Approximate values from a learned model for real and hypothetical materials.

ML-r²SCAN run on Hf3GeO8 (P2), at 300 K finished: heat-capacity-weighted phonon–phonon linewidth in per cent of frequency = 1.85